Ca₂Ag₂Ga (C2/m, No. 12); ML-r²SCAN; Drude plasma energy ħΩ_p: 3.43 eV
NbRu on amorphous HfO2; ML-r²SCAN (remark: a learned potential made the glass); ideal work of separation with unrelaxed surfaces: 2.84 J m⁻²
lithium aluminum selenide (LiAlSe₂) (I-42d, No. 122), Li diffusing interstitially, ion charge: 1, path: the easiest; ML-r2SCAN on a learned potential's paths; migration barrier: 0.36 eV
RhAu₃Sb₂ (P1, No. 1); ML-r2SCAN+rVV10; shear elastic modulus: 25.0 GPa
a-SiO₂/(Be,Cs)Ox/a-HfO₂ (Be:Cs = 50:50 in the interlayer); ML-r²SCAN (remark: a learned potential made the glass; this method failed a lab check; the HfO2 is largely crystalline); threshold-voltage change (ΔVTH): -1.285 V
BeS (P42/mnm); ML-r2SCAN+rVV10; estimated bandgap: 3.79 eV
a-Nd₀.₇Hf₀.₃ON₀.₄₃/Ga₂AsP heterojunction; ML-r2SCAN with hybrid band edges (remark: a learned potential made the glass; this method failed a lab check; 4f levels left out); electron barrier height: 1.02 eV
barium magnesium tungstate (Ba₂MgWO₆) (Fm-3m, No. 225), Ta at the W position; ML-HSE (remark: further charges may be stable); (+/0) CTL above the VBM: 0.44 eV
germanium dioxide (GeO₂) (Pbca, No. 61), vacancy on the O sublattice; ML-r2SCAN with HSE06 band edges (remark: further charges may be stable); (0/-) CTL above the VBM: 4.06 eV
crystalline Zr₃W on an a-HfO₂ substrate; ML-r²SCAN (remark: a learned potential made the glass; this method failed a lab check); eWF: 3.56 eV
niobium(III) oxide (Nb₂O₃) (P4, No. 75); ML-r²SCAN; shear elastic modulus: 103 GPa
glassy Si-La-O-N (cation ratio Si:La = 98:2, N/(N+O) = 0.16); ML-r²SCAN (remark: a learned potential made the glass); estimated band gap (tail states included): 3.78 eV